crystal, symmetry, functional, electron polaron stabilization energy [meV]
Na₃GaF₆ (sodium hexafluorogallate), P2₁/c, ML-r²SCAN, 245
La₃AsO₃, C2/m, ML-r²SCAN, 94
A-type samaria, -, ML-r²SCAN, 162
Ga₃Sr₃N₅, C2/c, ML-r²SCAN, 52
SbP₃S₆, P2₁/m, ML-r2SCAN+rVV10 and r2SCAN, 41
BaZnP₂O₇ (barium zinc pyrophosphate), P-1, ML-r²SCAN, 152
Bi₂ScO₄Br, P4/mmm, ML-r²SCAN, 65
AgLaCaO₃, P2₁/m, ML-r²SCAN, 132
SmPtSb, F-43m, ML-r²SCAN, 0
K2NaGaF6, R-3m, ML-r²SCAN, 218
Ti₂Y₂O₅Te₂, Pmmn, ML-r²SCAN, 111
MgCo2S4, Fd-3m, ML-r²SCAN, 10
MnTa₂LiO₇, Cc, ML-r²SCAN, 227
In₂La₂SrO₇, P4₂/mnm, ML-r²SCAN, 117
CaZn₂O₂Cl₂, C2/m, ML-r2SCAN+rVV10 and r2SCAN, 90
SrPbF₆ (strontium hexafluoroplumbate), R-3, ML-r²SCAN, 227